Formula, Functional, Remark, Young's contact angle [°]
CuAu (101)/C-terminated MoC (0001), ML-r2SCAN+rVV10, this method failed a lab check, 2
Ru (0001)/WSi-terminated W5Si3 (110), ML-r2SCAN+rVV10, this method failed a lab check, 54
K (110)/Na2O (110), ML-r2SCAN+rVV10, this method failed a lab check, 4
Co(0001) on CoSi2(110) (fluorite structure), ML-r2SCAN+rVV10, this method failed a lab check, 52